{"compound": "TiSi(210) (FeB structure) with a Ta(110) overlayer", "method": "ML-r2SCAN+rVV10", "remark": "this method failed a lab check", "work of adhesion (at most twice the metal's surface energy) [J/m²]": 4.1}
{"compound": "Al-terminated AlB2(0001) (aluminium diboride structure) with a Pd(111) overlayer", "method": "ML-r2SCAN+rVV10", "remark": "this method failed a lab check", "work of adhesion (at most twice the metal's surface energy) [J/m²]": 3.9}
{"compound": "Si-terminated RuSi(111) (caesium chloride structure) with a Sn(100) overlayer", "method": "ML-r2SCAN+rVV10", "remark": "this method failed a lab check", "work of adhesion (at most twice the metal's surface energy) [J/m²]": 1.2}
{"compound": "MoB2(10−14) (rhombohedral MoB2 structure) with a Sc(0001) overlayer", "method": "ML-r2SCAN+rVV10", "remark": "this method failed a lab check", "work of adhesion (at most twice the metal's surface energy) [J/m²]": 3.0}
{"compound": "ZrO2(110) (polar orthorhombic hafnia structure) with a Mo(110) overlayer", "method": "ML-r2SCAN+rVV10", "remark": "this method failed a lab check", "work of adhesion (at most twice the metal's surface energy) [J/m²]": 2.0}
{"compound": "Y2SiO5(001) (X2 oxyorthosilicate structure) with a NiAl(110) overlayer", "method": "ML-r2SCAN+rVV10", "remark": "this method failed a lab check", "work of adhesion (at most twice the metal's surface energy) [J/m²]": 1.1}
{"compound": "Al-terminated Ti3AlC2(0001) (312 MAX structure) with a CuAu(101) overlayer", "method": "ML-r2SCAN+rVV10", "remark": "this method failed a lab check", "work of adhesion (at most twice the metal's surface energy) [J/m²]": 2.9}
{"compound": "Mo2N(100) (anti-anatase structure) with a Ru(0001) overlayer", "method": "ML-r2SCAN+rVV10", "remark": "this method failed a lab check", "work of adhesion (at most twice the metal's surface energy) [J/m²]": 4.4}
{"compound": "W-terminated W2B(001) (CuAl2 structure) with a Ti(0001) overlayer", "method": "ML-r2SCAN+rVV10", "remark": "this method failed a lab check", "work of adhesion (at most twice the metal's surface energy) [J/m²]": 4.9}
{"compound": "SiC(10−10) (4H structure) with a Fe(110) overlayer", "method": "ML-r2SCAN+rVV10", "remark": "this method failed a lab check", "work of adhesion (at most twice the metal's surface energy) [J/m²]": 3.7}
{"compound": "Si-terminated Ti3SiC2(0001) (312 MAX structure) with a V(110) overlayer", "method": "ML-r2SCAN+rVV10", "remark": "this method failed a lab check", "work of adhesion (at most twice the metal's surface energy) [J/m²]": 5}
{"compound": "Mo2C(111) (ζ-Fe2N structure) with a TiAl(101) overlayer", "method": "ML-r2SCAN+rVV10", "remark": "this method failed a lab check", "work of adhesion (at most twice the metal's surface energy) [J/m²]": 3.7}
{"compound": "Ni2Si(100) (Co2Si structure) with a Rh(001) overlayer", "method": "ML-r2SCAN+rVV10", "remark": "this method failed a lab check", "work of adhesion (at most twice the metal's surface energy) [J/m²]": 4.4}
{"compound": "Ga-terminated Ti2GaC(0001) (211 MAX structure) with an Al(111) overlayer", "method": "ML-r2SCAN+rVV10", "remark": "this method failed a lab check", "work of adhesion (at most twice the metal's surface energy) [J/m²]": 2.0}
{"compound": "NaF(001) (rock salt structure) with an Al(001) overlayer", "method": "ML-r2SCAN+rVV10", "remark": "this method failed a lab check", "work of adhesion (at most twice the metal's surface energy) [J/m²]": 0.30}
{"compound": "Ta-terminated TaN(10−11) (tungsten carbide structure) with a Pt(111) overlayer", "method": "ML-r2SCAN+rVV10", "remark": "this method failed a lab check", "work of adhesion (at most twice the metal's surface energy) [J/m²]": 4.2}
{"compound": "Pd(111) on LiTaO3(10−10) (lithium niobate structure)", "method": "ML-r2SCAN+rVV10", "remark": "this method failed a lab check", "work of adhesion (at most twice the metal's surface energy) [J/m²]": 1.1}
{"compound": "W-terminated WC(0001) (tungsten carbide structure) with a CuPd(110) overlayer", "method": "ML-r2SCAN+rVV10", "remark": "this method failed a lab check", "work of adhesion (at most twice the metal's surface energy) [J/m²]": 4.0}
{"compound": "IrO2(101) (rutile structure) with a Bi(0001) overlayer", "method": "ML-r2SCAN+rVV10", "remark": "this method failed a lab check", "work of adhesion (at most twice the metal's surface energy) [J/m²]": 0.6}
{"compound": "SnO2-terminated BaSnO3(001) (cubic perovskite structure) with a Mo(110) overlayer", "method": "ML-r2SCAN+rVV10", "remark": "this method failed a lab check", "work of adhesion (at most twice the metal's surface energy) [J/m²]": 2.7}
{"compound": "Ca(001) on LiYF4(112) (scheelite structure)", "method": "ML-r2SCAN+rVV10", "remark": "this method failed a lab check", "work of adhesion (at most twice the metal's surface energy) [J/m²]": 0.6}
{"compound": "MgF2(101) (rutile structure) with a Ba(110) overlayer", "method": "ML-r2SCAN+rVV10", "remark": "this method failed a lab check", "work of adhesion (at most twice the metal's surface energy) [J/m²]": 0.5}
{"compound": "TiC(001) (rock salt structure) with a CuZn(110) overlayer", "method": "ML-r2SCAN+rVV10", "remark": "this method failed a lab check", "work of adhesion (at most twice the metal's surface energy) [J/m²]": 2.2}
{"compound": "Mg2SiO4(100) (olivine structure) with a Bi(0001) overlayer", "method": "ML-r2SCAN+rVV10", "remark": "this method failed a lab check", "work of adhesion (at most twice the metal's surface energy) [J/m²]": 0.39}